Crystal; Symmetry; Case; Functional; Remark; Result
Ca2Mg2GeSi; P4mm; -; ML-DFT-r2SCAN; -; εs 27.0
bilayer TaO2; -; -; ML-r2SCAN+rVV10; this method failed a lab check; work of separation 0.426 J/m2
1L SnSe/PtTe; -; -; ML-r2SCAN+rVV10 with HSE06 band edges; this method failed a lab check; n-type Schottky barrier 1.23 eV
ThSe2; P21/c; antisite Th on the Se sublattice; ML-r2SCAN+rVV10 with HSE06 band edges; further charges may be stable; trap level Et − Ev (+1/0) 1.02 eV
amorphous Ti69Zr18Si13; -; -; ML-DFT-r2SCAN; a learned potential made the glass; formation energy relative to the pure elements -0.13 eV atom⁻¹
TaB2(10-11) on BaAgSb(10-10); -; -; ML-r2SCAN+rVV10; this method failed a lab check; work of separation 0.97 J/m2
interface between TiB and InAlP2(110); -; -; ML-DFT-r2SCAN; -; interfacial energy γ 1.00 J/m2
In3GaO6 (10-17) surface; R3; -; ML-r2SCAN+rVV10; -; valence band maximum below the vacuum level 6.40 eV
VSnAsO6; P42nm; -; ML-r2SCAN+U; without LO-TO splitting; top zone-centre optical mode 790 cm⁻¹
ReO3 on Ge(111); -; -; ML-DFT-r2SCAN; -; interfacial energy γ -0.76 J/m2
CoRhPt2; Cmmm; -; ML-DFT-r2SCAN; -; plasma energy 6.89 eV
glassy 58.7Al2O3–31.7SrO–9.5SiO2 (mol%); -; -; ML-r2SCAN+rVV10; a learned potential made the glass; mass per unit volume 3.30 g/cm^3
Gd8Ta6GeTeO32; P1; (111) surface; ML-DFT-r2SCAN; -; surface energy 1.13 J/m2
Bi4PtTe3 (122) surface; Pmm2; -; ML-r2SCAN+rVV10; -; work function Φ 4.26 eV
AgCrRhO6; P-31c; -; ML-DFT-HSE06; -; estimated Eg 0.11 eV
SrGaAlS4; Fddd; -; ML-DFT-r2SCAN; -; rigidity modulus 23.5 GPa
YTi3FePdC2; P2/c; -; ML-DFT-r2SCAN; -; rigidity modulus 71 GPa
ZrSn2O6; Pbcn; Zr-site vacancy, in the growth that favours it most; ML-r2SCAN+rVV10 with HSE06 band edges; further charges may be stable; ΔHf (EF = E_VBM + Eg/2) 7.10 eV
Er4O4S3; Amm2; -; ML-DFT-HSE06; 4f levels left out; estimated Eg 3.10 eV
InAs0.1875P0.8125/Al0.875Ga0.125As0.4375Sb0.5625 on In0.35Ga0.65As(001); -; -; ML-HSE06 with spin–orbit coupling; this method failed a lab check; valence band discontinuity ΔEv (positive if higher in InAs0.1875P0.8125) -0.46 eV
ScIr2; Fd-3m; -; ML-DFT-r2SCAN; -; plasma energy 2.80 eV
CaPd3Si2; Imma; -; ML-DFT-r2SCAN; -; bulk modulus 131 GPa
Y3Co2Sb4As2S9; I-4m2; -; ML-DFT-HSE06; -; estimated Eg 0.00 eV
Zr3ScV6Ir2; P-4m2; -; ML-DFT-r2SCAN; without LO-TO splitting; top zone-centre optical mode 312 cm⁻¹